single-layer ZrSe$_3$ in contact with As(0001) | ML-r2SCAN+rVV10 with HSE06 band edges (remark: this method failed a lab check) | φ$_{Bn}$ 0.41 eV
single-layer BiOBr in contact with 1T-TaSe$_2$ | ML-r2SCAN+rVV10 with HSE06 band edges (remark: this method failed a lab check) | φ$_{Bn}$ 0.17 eV
single-layer ZrS$_3$ in contact with Ni(111) | ML-r2SCAN+rVV10 with HSE06 band edges (remark: this method failed a lab check) | φ$_{Bn}$ 0.25 eV
single-layer arsenene in contact with Mg(0001) | ML-r2SCAN+rVV10 with HSE06 band edges (remark: this method failed a lab check) | φ$_{Bn}$ 0.56 eV
single-layer Sb$_2$Te$_3$ in contact with IrO$_2$(110) | ML-r2SCAN+rVV10 with HSE06 band edges (remark: this method failed a lab check) | φ$_{Bn}$ 0.07 eV
single-layer GaSe in contact with Ta(110) | ML-r2SCAN+rVV10 with HSE06 band edges (remark: this method failed a lab check) | φ$_{Bn}$ 1.61 eV
single-layer MoS$_2$ in contact with Pd(110) | ML-r2SCAN+rVV10 with HSE06 band edges (remark: this method failed a lab check) | φ$_{Bn}$ 0.91 eV
single-layer Sb$_2$Te$_3$ in contact with Ta$_2$Se | ML-r2SCAN+rVV10 with HSE06 band edges (remark: this method failed a lab check) | φ$_{Bn}$ -0.25 eV
single-layer SnO in contact with MoSi$_2$(110) | ML-r2SCAN+rVV10 with HSE06 band edges (remark: this method failed a lab check) | φ$_{Bn}$ 1.62 eV
single-layer SnSe in contact with Au(111) | ML-r2SCAN+rVV10 with HSE06 band edges (remark: this method failed a lab check) | φ$_{Bn}$ 1.02 eV
monolayer SnSe2 on In(101) | ML-r2SCAN+rVV10 with HSE06 band edges (remark: this method failed a lab check) | φ$_{Bn}$ 0.03 eV
monolayer GaS on Fe(110) | ML-r2SCAN+rVV10 with HSE06 band edges (remark: this method failed a lab check) | φ$_{Bn}$ 0.74 eV
monolayer GaS on Ru(10-10) | ML-r2SCAN+rVV10 with HSE06 band edges (remark: this method failed a lab check) | φ$_{Bn}$ 0.90 eV
single-layer PbI$_2$ in contact with 1T-TaSe$_2$ | ML-r2SCAN+rVV10 with HSE06 band edges (remark: this method failed a lab check) | φ$_{Bn}$ 0.73 eV
single-layer α-In$_2$Se$_3$ (octahedral In down) in contact with Sb(0001) | ML-r2SCAN+rVV10 with HSE06 band edges (remark: this method failed a lab check) | φ$_{Bn}$ -0.39 eV
single-layer PbI$_2$ in contact with Os(0001) | ML-r2SCAN+rVV10 with HSE06 band edges (remark: this method failed a lab check) | φ$_{Bn}$ 0.24 eV
single-layer MoSe$_2$ in contact with TiN(100) | ML-r2SCAN+rVV10 with HSE06 band edges (remark: this method failed a lab check) | φ$_{Bn}$ 0.21 eV
single-layer SnSe in contact with As(01-12) | ML-r2SCAN+rVV10 with HSE06 band edges (remark: this method failed a lab check) | φ$_{Bn}$ 1.02 eV
single-layer PtTe$_2$ in contact with Td-MoTe$_2$ | ML-r2SCAN+rVV10 with HSE06 band edges (remark: this method failed a lab check) | φ$_{Bn}$ 0.85 eV
single-layer WSe$_2$ in contact with W(111) | ML-r2SCAN+rVV10 with HSE06 band edges (remark: this method failed a lab check) | φ$_{Bn}$ 0.70 eV
single-layer SnSe in contact with Rh(111) | ML-r2SCAN+rVV10 with HSE06 band edges (remark: this method failed a lab check) | φ$_{Bn}$ 0.58 eV
monolayer GaTe on CoSi2(110) | ML-r2SCAN+rVV10 with HSE06 band edges (remark: this method failed a lab check) | φ$_{Bn}$ 0.64 eV
single-layer PtS$_2$ in contact with Al(111) | ML-r2SCAN+rVV10 with HSE06 band edges (remark: this method failed a lab check) | φ$_{Bn}$ 0.97 eV
monolayer phosphorene on Mo(111) | ML-r2SCAN+rVV10 with HSE06 band edges (remark: this method failed a lab check) | φ$_{Bn}$ 0.85 eV
single-layer InSe in contact with Ru(10-11) | ML-r2SCAN+rVV10 with HSE06 band edges (remark: this method failed a lab check) | φ$_{Bn}$ 0.98 eV
single-layer ZrS$_2$ in contact with Pt$_3$Sn(111) | ML-r2SCAN+rVV10 with HSE06 band edges (remark: this method failed a lab check) | φ$_{Bn}$ 0.47 eV
single-layer HfSe$_2$ in contact with TaC(100) | ML-r2SCAN+rVV10 with HSE06 band edges (remark: this method failed a lab check) | φ$_{Bn}$ 0.19 eV
single-layer MoSe$_2$ in contact with V(100) | ML-r2SCAN+rVV10 with HSE06 band edges (remark: this method failed a lab check) | φ$_{Bn}$ 0.97 eV
monolayer MoSi2N4 on graphite | ML-r2SCAN+rVV10 with HSE06 band edges (remark: this method failed a lab check) | φ$_{Bn}$ 0.98 eV
single-layer WSi$_2$N$_4$ in contact with Pd(111) | ML-r2SCAN+rVV10 with HSE06 band edges (remark: this method failed a lab check) | φ$_{Bn}$ 1.34 eV
single-layer GeS in contact with Al(110) | ML-r2SCAN+rVV10 with HSE06 band edges (remark: this method failed a lab check) | φ$_{Bn}$ 0.88 eV
single-layer HfSe$_2$ in contact with ZrSiS | ML-r2SCAN+rVV10 with HSE06 band edges (remark: this method failed a lab check) | φ$_{Bn}$ 0.28 eV